Surrogate-model predictions

Compound & Symmetry & Case & Method & Remark & Result \\
\hline
zincblende SiGe & - & interstitial sodium atom next to an antimony dopant on a germanium site, ordered alloy structure & ML-predicted HSE06 & - & binding energy (positive if they attract) (Sb_Ge(+1) + Na_i(+1) + 2 e⁻ → Sb_Ge–Na_i(0)) 0.11 eV \\
β-Ga2O3 & C2/m & Ge on Ga's site next to interstitial Ga & ML-estimated HSE06 & shallow levels aren't counted & transition level above valence band (+2/0) 4 eV \\